Rough figures, taken from calculations and perturbed at random

Compound & Space group & Case & Theory & Remark & Result \\
\hline
beta-Ga2O3 & - & Al substituting for Ga next to In substituting for Ga & approximate HSE06 & - & fixed-charge binding energy for Al_Ga(0) + In_Ga(0) → Al_Ga–In_Ga(0) -0.12 eV \\
silicon & - & Al on Si's site next to interstitial Co & approximate HSE06 & - & binding energy for E_F pinned at mid-gap 0.44 eV \\
monoclinic ZrO2 & - & single La atom replacing Zr immediately neighbouring a single Ta atom replacing Zr & approximate HSE06 & - & binding energy for E_F pinned at the conduction band's bottom 0.14 eV \\
alpha-SnO & P4/nmm & V_O-V_Sn pair & approximate HSE06 & - & E_B (neutral) 2.05 eV \\
hexagonal La2O3 & - & H_i-H_i pair & approximate HSE06 & - & binding energy for E_F pinned at mid-gap 0.26 eV \\
bixbyite In2O3 & - & 1NN complex of F substituting for O with the N_O substitutional defect & approximate HSE06 & - & +4/+3 charge-state transition energy above the VBM 0.81 eV \\
rutile GeO2 & - & F_O-F_O complex & approximate HSE06 & - & binding energy for E_F pinned at the conduction band's bottom -0.71 eV \\
β-Si3N4 & - & complex of a Ge_Si substitution and substitutional Ge on the Si sublattice & approximate HSE06 & - & charge-neutral pair binding energy 0.01 eV \\
crystalline InGaZnO4, with Ga and Zn ordered in rows & - & Ti_int [+4] & approximate r2SCAN & In r2SCAN a form with the displaced host atom further from the guest, or the host further rearranged, lies up to 0.9 eV below the lowest compact form & rate-limiting migration barrier (along [0 1 0]) 1.53 eV \\
germanium & - & K_int with charge +1 & approximate r2SCAN & - & kinetic barrier to long-range diffusion (in all three dimensions) 0.83 eV \\
zinc-blende CdTe & - & nearest-neighbour pair of In substituting for Cd and one In atom in place of a host Cd atom & approximate HSE06 & - & binding energy when E_F lies at the conduction band's bottom -0.11 eV \\
monoclinic HfO2 & - & Lu_Hf-W_Hf pair & approximate HSE06 & - & binding energy in the neutral charge state 3.53 eV \\
HfZrO4 & Pc & Al on Zr's site next to Ga on Hf's site, an ordered alloy & approximate HSE06 & the host may rearrange around Al_Zr–Ga_Hf(0) & position of the 0/-2 level above the VBM 1.24 eV \\
wurtzite AlN & - & single Ca atom replacing Al in the first coordination shell of Zn substituting for Al & approximate HSE06 & - & reaction energy gain for Ca_Al(0) + Zn_Al(-1) → Ca_Al–Zn_Al(-1) 0.49 eV \\
rhombohedral LaAlO3 & R-3c & Mg-on-Al substitution and an interstitial H atom side by side & approximate HSE06 & - & binding energy of the neutral pair 5.42 eV \\
rutile TiO2 & - & vacancy of O next to interstitial H & approximate HSE06 & sensitive to the host's soft mode; the atom fills the vacancy & E_B (neutral) 1.05 eV \\
α-quartz SiO2 & - & Hf-on-Si substitution in the first coordination shell of an empty Si lattice site & approximate HSE06 & the host may rearrange around Hf_Si–v_Si(-1); Hf_Si–v_Si can rearrange into a lower defect & complex binding energy for total charge -1 4.6 eV \\
AlAs & - & interstitially diffusing Pd in charge state 0, zinc-blende & approximate r2SCAN & The lowest form's or the saddle's largest moves, in the smaller cell and then in HSE06, add up to over 0.8 Å, so HSE06's value is less sure & energy barrier for diffusion (excluding formation) (in all three dimensions) 0.38 eV \\
ZnSe & F-43m & Sn on Zn moving with a neighbouring V_Zn in charge state 0, zinc-blende & approximate r2SCAN & - & migration energy (in all three dimensions) 1.42 eV \\
4H-SiC & P63mc & Ga_Si substitutional defect directly beside substitutional B on the C site & approximate HSE06 & - & binding energy of the pair in charge state 0 1.62 eV \\
wurtzite ZnO & - & Na_Zn-S_O complex & approximate HSE06 & a level of Na_Zn may be missing & binding energy with the Fermi level at the conduction band's bottom -0.03 eV \\
α-Al2O3 & - & Hf on Al's site next to a vacancy of Al & approximate HSE06 & - & transition level for +1/0 relative to the VBM 0.43 eV \\
zinc-blende GaAs & - & C on As's site next to Ga on As's site & approximate HSE06 & - & complex binding energy, C_As(-1) + Ga_As(+1) → C_As–Ga_As(0) 0.49 eV \\
ZrSiO4 & - & Ga atom at an interstitial site [+1], zircon-type & approximate HSE06 & - & energy barrier for diffusion (excluding formation) (along [0 0 1]) 0.21 eV \\
wurtzite GaN & P63mc & Li substituting for Ga and a single Ca atom replacing Ga side by side & approximate HSE06 & the host may rearrange around Ca_Ga–Li_Ga(+1); the host may rearrange around Ca_Ga–Li_Ga(0) & thermodynamic charge transition level (+1/0) from the valence band 0.27 eV \\
bulk 2H-WS2 & - & H_i defect and Re at a site normally held by W on neighbouring sites & approximate HSE06 & the donor level of Re_W is probably too deep & energy gain upon Re_W(+1) + H_i(+1) → Re_W–H_i(+2) -0.59 eV \\
zinc-blende GaP & - & Cd atom occupying a Ga site paired with Zn replacing a Ga atom & approximate HSE06 & - & binding energy (positive if they attract) (Cd_Ga(-1) + Zn_Ga(-1) → Cd_Ga–Zn_Ga(-2)) -0.24 eV \\
bulk 2H-MoS2 & - & 1NN complex of substitutional Ta on the Mo site with P occupying one S site & approximate HSE06 & - & binding energy with the Fermi level at mid-gap -0.81 eV \\
yttrium aluminum oxide (Y3Al5O12) & Ia-3d & diffusion of interstitial vanadium, garnet, 2+ charge state, unpaired electrons: 3 & approximate r2SCAN & - & migration barrier (in all three dimensions) 1.15 eV \\
zinc-blende SiGe & - & Si vacancy as a nearest neighbour of the Sb_Si substitutional defect, an ordered alloy & approximate HSE06 & Sb_Si–v_Si(0) can rearrange into a lower defect; Sb_Si–v_Si can rearrange into a lower defect & binding energy for all-neutral constituents 1.41 eV \\